# A fitted model's guesses for real and hypothetical materials (not simulated directly)

| crystal | space group | functional | incompressibility [GPa] |
|---|---|---|---|
| YSc3Ge2HF3 | I4/mmm, No. 139 | ML-r²SCAN | 90 |
| BiAsSe2 | R-3m, No. 166 | ML-r²SCAN | 47.7 |
| In2Ga3N5 | Cmc21, No. 36 | ML-r2SCAN+rVV10 | 176 |
| ScCo2Al | R-3m | ML-GGA-PBEsol | 147 |
| Cs8HBr4F3 | R-3m, No. 166 | ML-r2SCAN+rVV10 | 16.4 |
| ScV2Zn5InCu2 | Cm, No. 8 | ML-r²SCAN | 105 |
| InSiBi | Pm, No. 6 | ML-r²SCAN | 39.7 |
| Y4GaO3 | P2/c, No. 13 | ML-r²SCAN | 110 |